Rough figures, taken from calculations and perturbed at random

Calculations on a vacancy on the Hf sublattice as a nearest neighbour of interstitial H in monoclinic HfO2 (P21/c) with approximate HSE06 (remark: v_Hf(-4) may not be converged) yield a binding energy of the -3 complex of 2.74 eV.

Calculations on the Na_Zn-Si_Zn complex in wurtzite ZnO with approximate HSE06 (remark: a level of Na_Zn may be missing) yield a binding energy (positive if they attract) (Fermi level at the conduction band's bottom) of 1.29 eV.

With approximate HSE06, we obtain for the first-neighbour pair formed by B at a site normally held by C and the Ge_C substitutional defect in diamond a binding energy, neutral complex from neutral partners of 0.9 eV.

Calculations on the 1NN complex of a single H interstitial with the Na_Ca substitutional defect in CaF2 (Fm-3m) with approximate HSE06 yield a binding energy of the neutral pair of 6.07 eV.